Machine-learning estimates, not calculations

formula; space group; case; method; result
4H-CSi; -; vanadium diffusing interstitially, charge state +2; ML-r²SCAN; migration barrier 2.87 eV
Si2N2O; -; mobile interstitial Sn with charge 0, orthorhombic; estimated r2SCAN; hopping barrier for long-range diffusion 0.89 eV
LiTaO3; -; mobile interstitial Ge in the 0 charge state, rhombohedral; estimated r2SCAN; migration barrier 0.83 eV
CdTe; F-43m; +3 state of Mn atom at an interstitial site, zinc-blende; estimated r2SCAN; migration energy 0.81 eV
Au; -; Nb_Au bound to a nearest-neighbour Au vacancy, fcc; surrogate r2SCAN; migration barrier 0.92 eV
fluorite CaF2; -; mobile interstitial Sn, q = +2; ML-estimated r2SCAN; migration barrier 1.76 eV
orthorhombic YF3; -; interstitial Pt atoms [+2]; ML-predicted r2SCAN; hopping barrier for long-range diffusion 1.93 eV
quartz-type GeO2; -; S interstitial carrying total charge -2; ML-predicted r2SCAN; migration energy 0.47 eV